# Neural-network predictions (not calculations)

According to ML-r2SCAN with HSE06 band edges, CrSi on top of N-terminated diamond (001) (remark: this method failed a lab check) has an electron injection barrier of 3.19 eV.